{"compound": "Zr5In3", "space_group": "No. 193", "system": "V_Zr⁰ defect, at the Zr-rich extreme", "method": "ML-r2SCAN", "E_form [eV]": 2.1}
{"compound": "Ba2P6O17", "space_group": "No. 14", "method": "ML-r²SCAN+U", "bulk modulus B [GPa]": 39}
{"compound": "lanthanum iron oxide(10-11)", "space_group": "No. 167", "system": "from the bulk band edges", "method": "ML-r2SCAN", "ionization potential [eV]": 4.7}
{"compound": "Ti2TaC2(001)", "space_group": "No. 15", "method": "ML-RPBE", "RPBE ΔE_ads(*N) [eV]": -2.8}
{"compound": "cubic SrO(100)/rhombohedral CsICl2(12-32) heterointerface", "method": "ML-r²SCAN+rVV10 with HSE06 band edges", "VBO (SrO − CsICl2) [eV]": 1.7}
{"compound": "SrMg8Zn15S24", "space_group": "No. 1", "system": "V_S defect, under the most favorable growth conditions for the defect", "method": "ML-r²SCAN+rVV10 with HSE06 band edges", "remark": "further charges may be stable", "formation energy ΔE_f with the Fermi level at the center of the bandgap [eV]": 2.0}
{"compound": "Sr3AlP3", "space_group": "No. 64", "system": "Be_Al defect", "method": "ML-r²SCAN+rVV10 with HSE06 band edges", "remark": "further charges may be stable", "E(0/1−) - E_VBM [eV]": 0.3}
{"compound": "Mo5Al22", "space_group": "No. 43", "system": "Al and Mo on each other's sites, charge: 0", "method": "ML-r2SCAN", "close anti-site pair energy [eV]": 1.7}
{"compound": "film of cubic Nb3Sn(100) on hexagonal CdSe(10-10)", "method": "ML-r²SCAN+rVV10 with HSE06 band edges", "remark": "this method failed a lab check", "n-type barrier height [eV]": -0.1}
{"compound": "Pr3Ti2Al5Ga6Pd4", "space_group": "No. 164", "method": "ML-r2SCAN", "G [GPa]": 59}
{"compound": "HfTe4", "space_group": "No. 11", "method": "ML-r2SCAN", "bulk modulus B [GPa]": 18}
{"compound": "ZrZnAlGe", "space_group": "No. 47", "system": "Al and Ge on each other's sites, charge: 0", "method": "ML-r2SCAN", "close anti-site pair energy [eV]": 0.1}
{"compound": "cubic ZnS(100)/hexagonal WSe2(0001) heterointerface", "method": "ML-r²SCAN+rVV10 with HSE06 band edges", "VBO (ZnS − WSe2) [eV]": -0.4}
{"compound": "Mn2PtBr8", "space_group": "No. 12", "method": "ML-r²SCAN+U+rVV10", "m_h [m₀]": 4}
{"compound": "NH4In4ClBr4", "space_group": "No. 8", "method": "ML-r2SCAN", "electronic contribution to the dielectric constant from r2SCAN": 5.6}
{"compound": "MgHfRh2", "space_group": "Fm-3m", "method": "ML-r²SCAN, quasi-harmonic to first order", "r²SCAN orientation-averaged coefficient of linear thermal expansion at 300 K [ppm/°C]": 9}
{"compound": "K9Ba2Ag7N14O31", "space_group": "No. 43", "method": "ML-r2SCAN", "total (electronic + ionic) dielectric constant": 8}
{"compound": "ZnC4O4·2H2O", "space_group": "No. 15", "system": "V_Zn⁰ defect, at the Zn-rich extreme", "method": "ML-r2SCAN", "E_form [eV]": 6.5}
{"compound": "amorphous Mo67Si23Ti10 oxide", "method": "ML-r²SCAN+rVV10", "remark": "a learned potential made the glass", "elastic modulus (E) [GPa]": 45}
{"compound": "α-Ti3SiC2(0001)/tetragonal AlInAs2(100) [zincblende (110)] junction, coincidence cell 4", "method": "ML-r²SCAN+rVV10", "remark": "this method failed a lab check", "W_sep [J/m²]": 3.0}
{"compound": "AlTiNbO6", "space_group": "No. 7", "system": "Nb_i defect", "method": "an ML model of the study of a defect (r²SCAN, against HSE06's band edges)", "remark": "further charges may be stable", "defect formation energy E_f (E_F at midgap, most favorable chemical potentials) [eV]": -2.0}
{"compound": "MgAl2C2", "space_group": "P63mc", "system": "neutral C vacancy, C-rich", "method": "ML-r2SCAN", "E_form [eV]": 3.3}
{"compound": "amorphous Se90Te10", "method": "ML-r2SCAN", "remark": "a learned potential made the glass", "low-frequency dielectric constant": 10}
{"compound": "film of CaF2-type NiSi2(111) on tetragonal GeO2(101), coincidence cell 2", "method": "ML-r²SCAN+rVV10 with HSE06 band edges", "remark": "this method failed a lab check", "n-type barrier height [eV]": 0.3}
{"compound": "BeCu/O-terminated diamond(111) interface", "method": "ML-r2SCAN", "interface energy E_int [J/m²]": -6.2}
{"compound": "amorphous (In2O3)0.48(ZnO)0.24(Ga2O3)0.12(SnO2)0.16", "method": "ML-r²SCAN+rVV10", "remark": "a learned potential made the glass", "formation energy [eV/atom]": -1.8}
{"compound": "Zr2BeAl3(11-26)", "space_group": "No. 166", "method": "ML-r2SCAN", "surface energy [J/m²]": 2.0}
{"compound": "Be2InAsN4(110)", "space_group": "No. 31", "method": "ML-r2SCAN", "surface energy [J/m²]": 1.3}
{"compound": "Rb12LiSc3Br22", "space_group": "No. 36", "method": "ML-r2SCAN", "electronic contribution to the dielectric constant from r2SCAN": 2.7}
{"compound": "LaCu2PRuO3", "space_group": "P4/nmm", "method": "ML-r2SCAN", "estimated energy band gap [eV]": 0.0}
{"compound": "hafnium metal", "space_group": "No. 194", "system": "dilute Al solute", "method": "ML-r2SCAN", "solution energy referenced to the solute's elemental chemical potential [eV]": -0.6}
{"compound": "amorphous (SiO2)0.487(TiO2)0.455(Sc2O3)0.058", "method": "ML-r2SCAN", "remark": "a learned potential made the glass", "formation energy [eV/atom]": -3.0}